Estimates for ideal, clean interfaces

Task: estimate the ML-r²SCAN+rVV10 result for L21 Co₂MnAl(111) deposited on β-W(111).
Answer: work of separation 6.29 J/m²